amorphous Te0.6Ta0.31Ge0.06La0.03Ox by ML-r2SCAN+rVV10 (remark: a learned potential made the glass) → Young's modulus 59 GPa
amorphous Fe–W–B (77 at.% Fe, 9 at.% W and 14 at.% B) by ML-r2SCAN meta-GGA (remark: a learned potential made the glass; the modulus is about 15% above a fully relaxed glass's) → Young's modulus 167 GPa
amorphous Al–C–N (36 at.% Al, 40 at.% C and 24 at.% N, density 2.968 g/cm³) by ML-r2SCAN+rVV10 (remark: a learned potential made the glass) → Young's modulus 330 GPa
amorphous Si-Ca-O-N (cation ratio Si:Ca = 85:15, N/(N+O) = 0.45) by ML-r2SCAN+rVV10 (remark: a learned potential made the glass) → Young's modulus 131 GPa